Learned estimates of DFT results for real and hypothetical materials:

At the ML model of the study of adsorption in HSE06 (starting from r2SCAN's structures) level, the (101) surface of Zr6Si3Sb [Amm2] shows an adsorption energy of COOH by HSE06 of -2.90 eV. According to ML-RPBE, the (100) surface of IrSb3 [P42/mnm] has an adsorption energy of H by RPBE of -0.27 eV. At the ML model of the study of adsorption in HSE06+D4 (starting from r2SCAN's structures) level, the (110) surface of Mg7Zn5O12 [P4/mmm] shows an adsorption energy of CO by HSE06+D4 of -0.64 eV. According to ML-RPBE, the (201) surface of Cr4Ni36Sb9N2 [Pc] has an adsorption energy of CO by RPBE of -1.67 eV. At the ML-RPBE level, the (100) surface of YIr4B4 [P42/n] shows an adsorption energy of H by RPBE of -0.25 eV. According to ML-RPBE, the (30-31) surface of Ce2Ni4Ga3 [P6/mmm] has an adsorption energy of C by RPBE of 1.96 eV. According to an ML model of the study of adsorption in HSE06+D4 (starting from r2SCAN's structures), the (100) surface of Nb14IrPd [Cmmm] has an adsorption energy of S by HSE06+D4 of -3.65 eV. At the ML-RPBE level, the (102) surface of MoNi [I41/amd] shows an adsorption energy of H by RPBE of -0.67 eV. At the ML-RPBE level, the (211) surface of CaNiPd6 [Fm-3m] shows an adsorption energy of OOH by RPBE of 2.92 eV. At the ML model of the study of adsorption in HSE06+D4 (starting from r2SCAN's structures) level, the (131) surface of ZrTa2W [Cmmm] shows an adsorption energy of N by HSE06+D4 of -3.09 eV. According to ML-r2SCAN, the (001) surface of LiLa6In14CoCu2 [Cmcm] has an adsorption energy of H2O by r2SCAN of -0.73 eV. According to ML-RPBE, the (001) surface of Ti2Sb [P4/nmm] has an adsorption energy of OH by RPBE of -1.04 eV. At the ML model of the study of adsorption in HSE06+D4 (starting from r2SCAN's structures) level, the (111) surface of InGaSn2 [P-4m2] shows an adsorption energy of O by HSE06+D4 of 0.31 eV. According to ML-RPBE, the (10-1) surface of Na3Zn2PdO6 [C2/m] has an adsorption energy of O by RPBE of 2.74 eV. According to ML-RPBE, the (111) surface of GdCo2Ga2 [I4/mmm] has an adsorption energy of S by RPBE of -2.01 eV. At the ML model of the study of adsorption in HSE06+D4 (starting from r2SCAN's structures) level, the (10-10) surface of TaCo3 [P63/mmc] shows an adsorption energy of H by HSE06+D4 of -0.98 eV.